triclinic ZnAuO2 [P-1, triclinic] by ML-r2SCAN meta-GGA => conduction-band effective mass 0.54 m₀
trigonal BaCa2MgSi2O8 [P-3m1, trigonal] by ML-r2SCAN meta-GGA => conduction-band effective mass 0.47 m₀
tetragonal Sr2AgCuS2F2 [P-4m2, tetragonal] by ML-r2SCAN meta-GGA => conduction-band effective mass 0.38 m₀
K3Yb3Si3Se4S8 [P-1] by ML-r2SCAN meta-GGA => conduction-band effective mass 26.2 m₀